# ML estimates for materials that may not exist

[ML-r2SCAN+U] Mg4Ni3Hg8O15 in P2/m: estimated VBM–CBM gap = 1.23 eV
[ML-r2SCAN] Ca2YAg5S6 in C2/m: elastic shear modulus = 22.4 GPa
[ML-r2SCAN] VMnSiC in P-3m1: formation energy from the elements = -0.36 eV atom⁻¹
[ML-HSE06] CuSiS3(10-2) in P21/c, from the bulk band edges: ionisation energy = 6.54 eV
[ML-r2SCAN] ReSi on BAs(110): interfacial energy = 1.68 J/m2
[ML-r2SCAN] melt-quenched amorphous Nb2O5-doped SnO2 (24.2 mol% Nb2O5) (remark: a learned potential made the glass): static k value = 16.8
[ML-r2SCAN] MgZn7Sn16O40 in P-1, (10-1) surface: surface energy γ = 1.26 J/m2
[ML-DD-RSH-CAM] MgCd2ZnTe4 in I-4, Mg-site Ni (remark: further charges may be stable): (0/−1) level relative to the valence band maximum = 1.88 eV